Neural-network predictions for known or invented materials (not first-principles results)

We ran ML-HSE06 on SrAg<sub>2</sub>MnGe<sub>2</sub>O<sub>8</sub> (space group P-3) and found that its estimated band gap E<sub>g</sub> is 2.63 eV.
We ran ML-HSE06 on Ta(O<sub>2</sub>)F<sub>5</sub> (space group Imm2) and found that its estimated band gap E<sub>g</sub> is 4.75 eV.
We ran ML-HSE06 on Cs<sub>4</sub>Ag<sub>2</sub>SbP (space group P-1) and found that its estimated band gap E<sub>g</sub> is 1.57 eV.
We ran ML-HSE06 on MgHg<sub>4</sub>Te<sub>4</sub>S (space group R3m) and found that its estimated band gap E<sub>g</sub> is 0.29 eV.
When GeV<sub>2</sub>O<sub>6</sub> (space group C2/m) is calculated with ML-HSE06, the estimated band gap E<sub>g</sub> is 2.47 eV.
When WOP (space group P2<sub>1</sub>/c) is calculated with ML-HSE06, the estimated band gap E<sub>g</sub> is 0.08 eV.
We ran ML-HSE06 on Zn<sub>3</sub>GeSiON<sub>4</sub> (space group Imm2) and found that its estimated band gap E<sub>g</sub> is 2.87 eV.
We ran ML-HSE06 on strontium hexagallate (SrGa<sub>12</sub>O<sub>19</sub>) (space group P6<sub>3</sub>mc) and found that its estimated band gap E<sub>g</sub> is 4.11 eV.
We ran ML-HSE06 on K<sub>2</sub>BaV<sub>2</sub>(PO<sub>4</sub>)<sub>4</sub> (space group C2/m) and found that its estimated band gap E<sub>g</sub> is 3.14 eV.
We ran ML-GW (G0W0@r²SCAN) on Al5As3Se3 (space group Pmm2) and found that its estimated band gap E<sub>g</sub> is 2.63 eV.
When MnSiON (space group Pca2<sub>1</sub>) is calculated with ML-HSE06, the estimated band gap E<sub>g</sub> is 0.73 eV.
We ran ML-HSE06 on Na3ZrV2S6 (space group C2/m) and found that its estimated band gap E<sub>g</sub> is 0.97 eV.
When InZn<sub>2</sub>SbO<sub>6</sub> (space group P-1) is calculated with ML-HSE06, the estimated band gap E<sub>g</sub> is 2.96 eV.
When gadolinium scandium oxide (GdSc<sub>3</sub>O<sub>6</sub>) (space group P-1) is calculated with ML-HSE06, the estimated band gap E<sub>g</sub> is 5.48 eV.
We ran ML-HSE06 on MgSc6Ge2S14 (space group P1) and found that its estimated band gap E<sub>g</sub> is 2.50 eV.
We ran ML-DD-r²SCANH with spin-orbit coupling on lithium vanadium sulfide (Li<sub>3</sub>VS<sub>4</sub>) (space group I4<sub>1</sub>/amd) and found that its estimated band gap E<sub>g</sub> is 2.56 eV.
We ran ML-HSE06 on indium tin selenide (In<sub>2</sub>SnSe<sub>4</sub>) (space group C2) and found that its estimated band gap E<sub>g</sub> is 1.46 eV.
We ran ML-HSE06 on ScGeS<sub>3</sub> (space group P2<sub>1</sub>/c) and found that its estimated band gap E<sub>g</sub> is 2.48 eV.
We ran ML-HSE06 on YSiTe (space group I4/mmm) and found that its estimated band gap E<sub>g</sub> is 0.00 eV.
We ran ML-HSEsol on AlTa2O6 (space group P2/m) and found that its estimated band gap E<sub>g</sub> is 1.18 eV.
We ran ML-G0W0 with spin-orbit coupling on In3GaCl6 (space group R-3) and found that its estimated band gap E<sub>g</sub> is 3.75 eV.
When (CH<sub>3</sub>F)<sub>2</sub>(Ag<sub>2</sub>) (space group P2<sub>1</sub>/c) is calculated with ML-HSE06, the estimated band gap E<sub>g</sub> is 3.75 eV.
When thulium monosilicate (Tm<sub>2</sub>SiO<sub>5</sub>) (space group P2<sub>1</sub>/c) is calculated with ML-HSE06 (remark: 4f levels left out), the estimated band gap E<sub>g</sub> is 6.62 eV.
We ran ML-HSE06 on cesium protactinium bismuth sulfide (Cs<sub>4</sub>Pa<sub>2</sub>BiS<sub>8</sub>) (space group P-1) and found that its estimated band gap E<sub>g</sub> is 1.38 eV.
We ran ML-HSE06 on sodium digermanate (Na<sub>2</sub>Ge<sub>2</sub>O<sub>5</sub>) (space group Ima2) and found that its estimated band gap E<sub>g</sub> is 3.80 eV.
We ran ML-HSE06 on yttrium indium gallium oxide (Y<sub>3</sub>InGa<sub>4</sub>O<sub>12</sub>) (space group Pm) and found that its estimated band gap E<sub>g</sub> is 4.98 eV.
We ran ML-HSE06 on CoCr<sub>7</sub>(TeO<sub>3</sub>)<sub>16</sub> (space group P-1) and found that its estimated band gap E<sub>g</sub> is 3.40 eV.
When CuMnAsO<sub>4</sub> (space group Pc) is calculated with ML-HSE06, the estimated band gap E<sub>g</sub> is 2.02 eV.
We ran ML-HSE06 on Hg<sub>2</sub>Ge<sub>2</sub>Sb<sub>3</sub>P (space group C2) and found that its estimated band gap E<sub>g</sub> is 0.00 eV.
We ran ML-HSE06 on cesium lithium technetium bromide (Cs<sub>2</sub>LiTcBr<sub>6</sub>) (space group Fm-3m) and found that its estimated band gap E<sub>g</sub> is 1.47 eV.
When YInSeS (space group I4/mcm) is calculated with ML-HSE06, the estimated band gap E<sub>g</sub> is 0.29 eV.
When barium iron niobium oxide (Ba<sub>24</sub>FeNb<sub>15</sub>O<sub>64</sub>) (space group R3m) is calculated with ML-HSE06, the estimated band gap E<sub>g</sub> is 3.25 eV.